Estimated by a model fitted to DFT

3C-SiC in F-43m, complex of substitutional scandium on the silicon sublattice and interstitial potassium by surrogate HSE06 -> binding energy associated with Sc_Si(-1) + K_i(+1) → Sc_Si–K_i(0) 0.85 eV
monoclinic HfO2, Cu_i-H_i complex by ML-estimated HSE06 -> neutral-state association energy 3.17 eV
diamond cubic Si in Fd-3m, Sb on the Si site beside La substituting for Si by ML-HSE06 (remark: shallow levels aren't counted) -> (+1/0) level measured from the valence band maximum 0.4 eV
monoclinic ZrO2 in P21/c, complex of chlorine in place of one oxygen atom and a sodium atom occupying a zirconium site by ML-estimated HSE06 -> binding energy (positive if they attract) (Cl_O(+1) + Na_Zr(-1) → Cl_O–Na_Zr(0)) 1.45 eV
sapphire (Al2O3), Be on Al's site next to La on Al's site by ML-HSE06 -> binding energy (positive if they attract) (between neutral defects) 0.95 eV
β-Si3N4, magnesium in place of one silicon atom beside iodine on the nitrogen site by ML-predicted HSE06 -> neutral binding energy 8.14 eV
wurtzite AlN in P63mc, vacancy left by a missing N atom and the N monovacancy on neighbouring sites by ML-estimated HSE06 (remark: shallow levels aren't counted) -> position of the -1/-2 level above the VBM 5.06 eV
bixbyite In2O3 in Ia-3, Be at a site normally held by In and Be at an interstitial site side by side by ML-predicted HSE06 (remark: shallow levels aren't counted) -> location of ε(+2/+1) above the valence band edge 0.27 eV
2H-MoS2 in P63/mmc, complex of a single Sn atom replacing Mo and a single Zr atom replacing Mo at nearest-neighbour separation by surrogate HSE06 (remark: shallow levels aren't counted) -> -2/-3 level relative to the VBM 0.97 eV
ZrSiO4 in I41/amd, Be_Si substitutional defect paired with substitutional Fe on the Si site at nearest-neighbour distance by ML-estimated HSE06 -> binding energy (positive if they attract) (Be_Si(-1) + Fe_Si(0) → Be_Si–Fe_Si(-1)) 0.73 eV
β-Ga2O3, In substituting for Ga and Zn on the Ga sublattice on neighbouring sites by ML-estimated HSE06 -> binding energy (positive if they attract) (between neutral defects) 0.03 eV
α-quartz SiO2, Ge_Si substitutional defect and the Se_O substitutional defect on neighbouring sites by estimated HSE06 (remark: shallow levels aren't counted) -> 0/-1 level relative to the VBM 6.79 eV
crystalline InGaZnO4, with Ga and Zn ordered in rows, Mn on Ga's site next to Ti on Ga's site by ML-predicted HSE06 -> binding energy of the complex formed via Mn_Ga(+1) + Ti_Ga(+1) → Mn_Ga–Ti_Ga(+2) -0.22 eV
hexagonal La2O3 in P-3m1, tantalum on the lanthanum site beside a Hf_La substitution by ML-HSE06 (remark: shallow levels aren't counted) -> -2/-3 level relative to the VBM 5.07 eV
bulk hexagonal BN, complex of Mg on the B sublattice and the I_N substitutional defect at nearest-neighbour separation by ML-HSE06 (remark: shallow levels aren't counted) -> 0/-1 transition level relative to the CBM (downward) 0.91 eV
germanium, Au_Ge–V_Ge complex with charge +1 by surrogate r2SCAN -> hopping barrier for long-range diffusion 0.97 eV